Learned estimates of DFT results for materials that may not exist (not simulated directly):

Crystal & Functional & Remark & Work of separation [J/m²] \\
\hline
YNiBi(110) (F$\bar{4}$3m)/NbN(100) (Fm$\bar{3}$m) interface & ML-r²SCAN+rVV10 & this method failed a lab check & 1.70 \\
LaCu$_{2}$(10$\bar{1}$1) (P6/mmm)/Na$_{3}$As(0001) (P6$_{3}$/mmc) interface & ML-r²SCAN+rVV10 & this method failed a lab check & 0.84 \\
Cmcm ZrSi(111) on P-4m2 AlGaAs2(100) [zincblende (110)] & ML-r²SCAN+rVV10 & this method failed a lab check & 1.45 \\
GaAs(110) (F$\bar{4}$3m)/MgAu(100) (Pm$\bar{3}$m) interface & ML-r²SCAN+rVV10 & this method failed a lab check & 1.29 \\
Im-3m Mo(100) on R-3m Sb2Te3(0001) & ML-r²SCAN+rVV10 & this method failed a lab check & 2.54 \\
CuAl(001) (C2/m)/AlAs(110) (F$\bar{4}$3m) interface & ML-r²SCAN+rVV10 & this method failed a lab check & 1.45 \\
Cr$_{2}$AlC(0001) (P6$_{3}$/mmc)/La$_{2}$Hf$_{2}$O$_{7}$(110) (Fd$\bar{3}$m) interface & ML-r²SCAN+rVV10 & this method failed a lab check & 1.19 \\
LiCl(100) (Fm$\bar{3}$m)/ZrN(100) (Fm$\bar{3}$m) interface, fit 2 & ML-r²SCAN+rVV10 & this method failed a lab check & 0.58 \\